Surrogate-model predictions

| Compound | Method | Remark | Work of separation [J/m²] |
|---|---|---|---|
| orthorhombic ScGe(001)/trigonal GeO2(10-10) interface | estimated r²SCAN+rVV10 | this method failed a lab check: work of separation | 2.79 |
| orthorhombic ScGe2(010)/hexagonal MoS2(0001) interface | estimated r²SCAN+rVV10 | this method failed a lab check: work of separation | 1.19 |
| cubic HfN(100)/triclinic In4Sn3O12(01-1) interface | estimated r²SCAN+rVV10 | this method failed a lab check: work of separation | 3.35 |
| Pm-3m Ni3Ge(110) on Pm-3m TiRe(110) | estimated r²SCAN+rVV10 | - | 5.36 |
| I41/amd YSi2(001) on R-3m RbHoS2(11-20) | estimated r²SCAN+rVV10 | this method failed a lab check: work of separation | 0.68 |
| orthorhombic CrB(111)/hexagonal Co(0001) interface | estimated r²SCAN+rVV10 | - | 4.55 |
| cubic RbHgF3(110)/tetragonal HgCdTe2(001) [zincblende (100)] interface | estimated r²SCAN+rVV10 | - | 0.36 |
| Pt(001)/W5Si3(101) | estimated r²SCAN+rVV10 | this method has passed no lab check, and failed one on pairs that react | 4.86 |